# Surrogate-model predictions (not first-principles results)

formula, method, remark, result
"AlSb/In0.1875Al0.3125Ga0.5Sb interface, (001) orientation, at the in-plane lattice constant of InAs", ML-HSE06 + SOC, this method failed a lab check, VBM of AlSb relative to In0.1875Al0.3125Ga0.5Sb -0.38 eV
"MgF2(100)/PbTe(110), lattice match 2", ML-r²SCAN+rVV10 with HSE06 band edges, -, VBM of MgF2 relative to PbTe -6.33 eV
Mg2Al2Se5 in bilayer form, ML-r²SCAN+rVV10, this method failed a lab check, work of separation W_sep 0.239 J m⁻²
non-crystalline Ta12.2Si10.9Y9.9O67.1, ML-HSE06, a learned potential made the glass, estimated bandgap with tail states 5.10 eV